| compound | space group | system | functional | remark | result |
|---|---|---|---|---|---|
| AgC2As2H2S2Cl homobilayer | - | - | ML-r²SCAN+rVV10 | this method failed a lab check | interlayer separation energy 0.308 J/m^2 |
| Pnma SrSnO3 (010) on a Pnnm FeP2 (101) substrate | - | - | ML-r²SCAN+rVV10 with HSE06 band edges | - | Ev(SrSnO3) - Ev(FeP2) -2.26 eV |
| Mg2CuF8 | P-1 | - | ML-r2SCAN | - | enthalpy of formation -2.62 eV atom⁻¹ |
| Cd solute in Cu at 850 K | - | - | ML-r2SCAN | - | ΔG_seg at grain boundaries -0.49 eV |
| a-Si0.8Ga0.2O1.63N0.18/4H-SiC interface | - | - | ML-r²SCAN with hybrid band edges | a learned potential made the glass; this method failed a lab check | conduction band discontinuity (Si0.8Ga0.2O1.63N0.18 relative to 4H-SiC) 1.83 eV |
| IrTe2 contact to monolayer SnS | - | - | ML-r²SCAN+rVV10 with HSE06 band edges | this method failed a lab check | electron barrier height 1.52 eV |
| amorphous Nb0.4W0.33Zn0.27Ox | - | - | ML-r2SCAN | a learned potential made the glass | static dielectric constant ε0 14.4 |
| Ba7NiSb4O18 | C2/c | - | ML-r²SCAN+rVV10 | - | electron band mass 0.51 m0 |
| SrBi2Ta2O9 | Cmc21 | Co_Bi defect | an ML model of the study of a defect (r²SCAN, against HSE06's band edges) | further charges may be stable | defect formation energy at mid-gap under the most favorable growth conditions 1.86 eV |
| YNiGe2 | P4/nmm | - | ML-PBEsol | - | bulk modulus 108 GPa |
| SrAl2S4 | I-4 | temperature: 300 | ML-r²SCAN+rVV10 | - | mean κ_lat at room temperature with no phonon–isotope scattering (r2SCAN phonon BTE) 1.83 W/mK |
| P63/mmc Co (10-11)/I4/mmm Sr2TiO4 (001) stack | - | - | ML-r²SCAN+rVV10 with HSE06 band edges | this method failed a lab check | electron barrier height 0.30 eV |
| Ca3GaRhO6 | R-3c | - | ML-r2SCAN | - | static relative permittivity 14.5 |
| NiSe2 | C2/c | - | ML-r²SCANh | without LO-TO splitting | ω_max(Γ) 263 1/cm |
| amorphous La0.9Ca0.1Ox | - | - | ML-r²SCAN+rVV10 | a learned potential made the glass | energy of formation ΔEf -3.59 eV atom⁻¹ |
| (NH4)2PbAsTe2F3 | R3m | - | ML-HSE06 | - | predicted band-gap energy 1.81 eV |
| BaSc2InN | P4/mmm | - | ML-r²SCAN+rVV10 | - | free-carrier plasma frequency 1.16 eV |
| Cu (111) contact to monolayer PdSe2 | - | - | ML-r²SCAN+rVV10 | - | unrelaxed separation energy per unit area 1.87 J/m^2 |
| HgxMg1−xS (x = 0.5625)/GaP interface, coherently strained to (001)-oriented GaAs0.6P0.4 | - | - | ML-HSE06+SOC | this method failed a lab check | Ec(GaP) - Ec(Hg0.5625Mg0.4375S) 0.86 eV |
| amorphous Sc0.6Zr0.4Ox | - | - | ML-r2SCAN | a learned potential made the glass | static dielectric constant ε0 22.3 |
| CoIr3 (112) surface | I4/mmm | - | ML-r2SCAN | - | ΔE_ads(H2O) at the r²SCAN level -0.62 eV |
| In4AsP3 | P-43m | As–In antisite pair, charge: 0 | ML-r2SCAN | - | close anti-site pair energy 3.09 eV |
| Pm-3m Sc3InN(110) on Ia-3 Sc2O3(110) | - | - | ML-r²SCAN+rVV10 with HSE06 band edges | this method failed a lab check | electron barrier height 0.99 eV |
| YZn on β-Ga2O3(-201) | - | - | ML-r²SCAN with HSE06 band edges | this method failed a lab check | electron barrier height -0.28 eV |